Machine-learning estimates, not calculations

A Te_O substitution beside fluorine at an oxygen site in rutile TiO2 was studied in ML-estimated HSE06 (remark: shallow levels aren't counted), where its +5/+3 charge-state transition energy above the VBM equals 0.98 eV.
The P_O substitutional defect paired with the O interstitial at nearest-neighbour distance in bixbyite Y2O3 was studied in ML-predicted HSE06 (remark: shallow levels aren't counted), where its -1/-3 level, VBM-referenced equals 3.73 eV.
The 1NN complex of one Li atom in place of a host Al atom with a vacant Al site in wurtzite AlN was studied in ML-predicted HSE06 (remark: shallow levels aren't counted), where its 0/-1 ionization level above the VBM equals 1.67 eV.
Li replacing a Hf atom next to an Y_Hf substitution in baddeleyite-type HfO2 was studied in ML-predicted HSE06 (remark: shallow levels aren't counted), where its transition level above valence band (+1/0) equals 0.49 eV.
Within ML-HSE06, the 1NN complex of the Cl-on-C substitution with one S atom in place of a host C atom in 4H-SiC (remark: shallow levels aren't counted) is found to have a transition level above valence band (+5/+4) of 1.02 eV.
I occupying one N site immediately neighbouring Mg occupying one Si site in beta-Si3N4 was studied in estimated HSE06 (remark: shallow levels aren't counted), where its energy of the +2/+1 transition above the valence band top equals 0.55 eV.
I on O's site next to W on Zr's site in Hf0.5Zr0.5O2 in hafnia's polar orthorhombic form, with Hf and Zr in alternate (001) planes was studied in ML-estimated HSE06 (remark: shallow levels aren't counted), where its ε(0/-1) above the valence band maximum equals 4.56 eV.
C on O's site next to Fe on Ga's site in beta-Ga2O3 (C2/m) was studied in ML-predicted HSE06 (remark: shallow levels aren't counted), where its thermodynamic 0/-1 level above the valence band equals 3.59 eV.
A complex of interstitial H and a N interstitial in zinc-blende AlAs (F-43m) was studied in surrogate HSE06 (remark: shallow levels aren't counted), where its 0/-2 ionization level above the VBM equals 1.95 eV.
Within estimated HSE06, As on N's site next to Se on N's site in wurtzite GaN (remark: shallow levels aren't counted) is found to have an energy of the +2/+1 transition above the valence band top of 0.29 eV.
A Ti atom occupying a Sn site next to Y at a Sn site in rutile SnO2 was studied in estimated HSE06 (remark: shallow levels aren't counted), where its transition level above valence band (+1/0) equals 0.57 eV.
O at a Te site paired with a C_i interstitial in zinc-blende ZnTe was studied in surrogate HSE06 (remark: shallow levels aren't counted), where its ε(+2/+1) referenced to the valence band edge equals 0.36 eV.
Zr occupying one Al site next to an extra H atom between lattice sites in theta-Al2O3 was studied in estimated HSE06 (remark: shallow levels aren't counted), where its transition level above valence band (-1/-2) equals 6.51 eV.
Be at a Si site paired with a Zn atom occupying a Hf site in HfSiO4 (I41/amd) was studied in surrogate HSE06 (remark: shallow levels aren't counted), where its transition level above valence band (0/-1) equals 1.08 eV.
The Ni_In substitutional defect and substitutional P on the In site on neighbouring sites in cubic In2O3 was studied in ML-estimated HSE06 (remark: shallow levels aren't counted), where its +2/+1 thermodynamic level (from VBM) equals 0.71 eV.
Within estimated HSE06, interstitial N beside a V_B vacancy in bulk hexagonal BN (remark: shallow levels aren't counted) is found to have a ε(+2/+1) above the valence band maximum of 1.07 eV.
Within ML-predicted HSE06, substitutional Fe on the Ge sublattice paired with In at a Ge site in germanium (remark: shallow levels aren't counted) is found to have a 0/-1 thermodynamic level (from VBM) of 0.1 eV.
Within estimated HSE06, Hf on Ge's site next to Zn on Ge's site in alpha-quartz GeO2 (P3121) (remark: shallow levels aren't counted) is found to have a transition level above valence band (+1/0) of 0.66 eV.
Within ML-HSE06, the nearest-neighbour pair of Se on the F sublattice and As on the F sublattice in fluorite CaF2 (remark: shallow levels aren't counted) is found to have a transition level above valence band (0/-1) of 5 eV.
Interstitial C next to a Na atom at an interstitial site in diamond cubic Si was studied in ML-estimated HSE06 (remark: shallow levels aren't counted), where its transition level for 0/-1 relative to the VBM equals 1.09 eV.
Within ML-HSE06, an extra Cl atom between lattice sites and a single Hf atom replacing Be side by side in wurtzite BeO (P63mc) (remark: shallow levels aren't counted) is found to have a position of the -1/-2 level above the VBM of 8.83 eV.
B on Si's site next to Ni on Si's site in Si2N2O (Cmc21) was studied in ML-predicted HSE06 (remark: shallow levels aren't counted), where its ε(-2/-3) referenced to the valence band edge equals 3.85 eV.
Within estimated HSE06, the nearest-neighbour pair of one Zn atom in place of a host O atom and the Li_Zn substitutional defect in wurtzite ZnO (remark: shallow levels aren't counted) is found to have a ε(+1/0) above the valence band maximum of 2.52 eV.
Within ML-estimated HSE06, a nearest-neighbor pair of substitutional W on the Sc sublattice and F replacing an O atom in bixbyite Sc2O3 (remark: shallow levels aren't counted) is found to have a transition level above valence band (+2/+1) of 4.33 eV.
One Sr atom in place of a host Zr atom in the first coordination shell of the Fe_i defect in baddeleyite (ZrO2) was studied in ML-HSE06 (remark: shallow levels aren't counted), where its +3/+1 thermodynamic level (from VBM) equals 0.61 eV.
As replacing an In atom paired with a Na atom at an interstitial site in zinc-blende InP (F-43m) was studied in estimated HSE06 (remark: shallow levels aren't counted), where its thermodynamic charge transition level (+3/+2) from the valence band equals 0.2 eV.
Ti on Si's site next to a vacancy of Si in ZrSiO4 (I41/amd) was studied in ML-HSE06 (remark: shallow levels aren't counted), where its +1/0 level, VBM-referenced equals 0.63 eV.
A nearest-neighbor pair of an extra, interstitial K atom and a Zn atom occupying a W site in 2H-WS2 (P63/mmc) was studied in ML-HSE06 (remark: shallow levels aren't counted), where its (0/-1) level measured from the valence band maximum equals 0.2 eV.
F at a site normally held by C in the first coordination shell of a single Mg atom replacing C in diamond was studied in ML-HSE06 (remark: shallow levels aren't counted), where its transition level above valence band (-1/-2) equals 4.67 eV.
Within ML-predicted HSE06, a Be_W substitution next to Mo replacing a W atom in 2H-WSe2 (P63/mmc) (remark: shallow levels aren't counted) is found to have a -2/-3 charge-state transition energy above the VBM of 1.14 eV.
A complex of As in place of one Si atom and Cu on the Si site in α-quartz SiO2 was studied in ML-HSE06 (remark: shallow levels aren't counted), where its transition level above valence band (-1/-2) equals 4.39 eV.
Within surrogate HSE06, a nearest-neighbor pair of a Se_O substitution and Hf substituting for Mg in rock-salt MgO (remark: shallow levels aren't counted) is found to have a ε(+2/+1) above the valence band maximum of 5.12 eV.